compound, symmetry, system, method, remark, result
Sr4Ga7Cu12Au, Cmmm, -, ML-DFT-r2SCAN, -, plasma frequency 4.60 eV
"Si1−xGex (x = 0.1875)/MgS1−xSex (x = 0.75), (110) orientation, at the in-plane lattice constant of GaAs0.5P0.5", -, -, ML-HSE06 + spin-orbit coupling, this method failed a lab check, valence band offset of Si0.8125Ge0.1875 with respect to MgS0.25Se0.75 1.81 eV
Pb(001) on BiOCl(001) (matlockite structure), -, -, ML-r2SCAN+rVV10, this method failed a lab check, work of separation (WoS) 0.27 J/m^2
La4Si3, I-43d, -, ML-r2SCAN+rVV10, -, formation energy -0.78 eV per atom
a-Si0.64Al0.36O1.82, -, -, ML-DFT-r2SCAN, a learned potential made the glass, DC dielectric constant 4.88
Ti2Pt3Cu3, R32, (20-25) surface, ML-DFT-r2SCAN, -, E_ads of NH3 (r2SCAN) -1.29 eV
La5AuTe4, I4/m, "Te–La antisite pair, charge: 0", ML-DFT-r2SCAN, -, energy cost of swapping two nearby atoms 5.64 eV
"In0.8125Al0.1875As0.8125Sb0.1875/In0.375Ga0.625P0.375Sb0.625, (110) orientation, at the in-plane lattice constant of GaSb", -, -, ML-HSE06 + spin-orbit coupling, this method failed a lab check, valence band offset of In0.8125Al0.1875As0.8125Sb0.1875 with respect to In0.375Ga0.625P0.375Sb0.625 -0.31 eV